Estimates, from a fitted model

For each compound: ML-estimated fundamental band gap [eV]; ML-estimated polycrystalline shear modulus [GPa]; ML-estimated Young's modulus [gigapascals]; ML-estimated melting point [kelvin]
Cs11Sb5Zn2 (P-1), 1.04, 5.9, 15.4, 863
KB3P1.3V0.7S10, 2.15, 10.8, 28.1, 854
Fe2Sb3S6Br18N5, 2.01, 5.7, 14.6, 414
Ir0.5025V0.1675Se2, 0.74, 24.7, 63, 1128
O2P2S, 4.06, 9.0, 21.5, 416
TaAg0.5Na0.5Se2O7, 3.69, 30.0, 73, 1016
Bi2NdO4Br0.06Cl0.94, 2.33, 35.3, 89, 1426
K1.9Na0.1InGaTe4, 1.62, 11.5, 28.3, 1029